The following values are all machine-learning estimates of the named functional's results, rather than calculations or measurements. Some random noise has been added.

The entry for one In atom in place of a host Si atom where Pt2Si meets Si(110) (remark: an idealized interface) records the surrogate r2SCAN segregation energy (energy change on moving the dopant from inside the semiconductor to its most stable interface site) as -1.4 eV.
The surrogate r2SCAN value of the best-site segregation energy (interface minus semiconductor interior) for an interstitial Pt atom at the Si(001) face beneath a layer of amorphous In0.9P0.1O1.6 (remark: an idealized interface; a learned potential made the glass) is -1.24 eV.
For substitutional N placed at the CuTe (relaxed from COD 1526237)-on-Si(110) interface (remark: an idealized interface), surrogate r2SCAN gives the dopant segregation energy (best interface site relative to the semiconductor interior, negative if the interface is preferred) as about -3.5 eV.
Result for Pd at an interstitial site in the interfacial region of NbGe2 (CrSi2 type)/Si(001) (remark: an idealized interface), surrogate r2SCAN level, interfacial dopant segregation energy: -1.7 eV.
Turning to interstitial Mo at the junction of Bi and Si(001) (remark: an idealized interface), the surrogate r2SCAN dopant segregation energy amounts to -0.3 eV.
Next is Ta at an interstitial site in the interfacial region of SrSi/Si(110) (remark: an idealized interface), where surrogate r2SCAN puts the interface segregation energy (referenced to the dopant inside the semiconductor, negative if the best interface site attracts it) at about -1.32 eV.
Note that the surrogate r2SCAN bulk-to-interface segregation energy for the Yb/Si(110) heterointerface hosting an extra B atom between lattice sites (remark: an idealized interface) is -3.41 eV.
For an interstitial C atom at the buried interface of TiIr-covered Si(110) (remark: an idealized interface), surrogate r2SCAN gives the interfacial segregation energy as -3.08 eV.
For reference, the surrogate r2SCAN energy of segregation (dopant at the optimal interface site minus dopant in the semiconductor) for a single H interstitial where amorphous Ga2O3 meets Ge(001) (remark: an idealized interface; a learned potential made the glass) is -2.4 eV.
With exchange and correlation described by surrogate r2SCAN, the segregation energy (minimum dopant energy over interface sites minus its energy within the semiconductor) for interstitial Zn located at the Ge(111)/TaSi2 boundary (remark: an idealized interface) is -1.8 eV.
Turning to As on a host lattice site at the interface of Li on Si(001) (remark: an idealized interface), the surrogate r2SCAN interface segregation energy (lowest-energy interface site minus semiconductor bulk site) amounts to about -1.1 eV.
In this work, the interface segregation energy (lowest-energy interface site minus semiconductor bulk site) for substitutional Zn on the Si site located at the SiGe(110)/Hf5Si3 boundary (remark: an idealized interface) at the surrogate r2SCAN level is about -1.2 eV.
Modelling Ge substituting for Si at the junction of SrSi (relaxed from COD 1538529) and Si(110) (remark: an idealized interface) with surrogate r2SCAN, one finds that the segregation energy (dopant energy at the best interface site minus that inside the semiconductor) is -0.05 eV.
Checked the surrogate r2SCAN interface segregation energy for Bi on the Si sublattice at an interface site in the ZrMo2/Si(111) stack (remark: an idealized interface) and got about -1.45 eV.
With surrogate r2SCAN, the solute segregation energy (energy with the dopant at its preferred interface site less that with it in the semiconductor) for the S_i defect at the SiGe(001) face beneath a layer of amorphous Ti0.8B0.2O1.63N0.18 (remark: an idealized interface; a learned potential made the glass) is -1.68 eV.
Surrogate r2SCAN puts the interface segregation energy (lowest-energy interface site minus semiconductor bulk site) for Si on the Ge sublattice at the interface between amorphous Al2Si2O7 and Ge(001) (remark: an idealized interface; a learned potential made the glass) at about -2.59 eV.
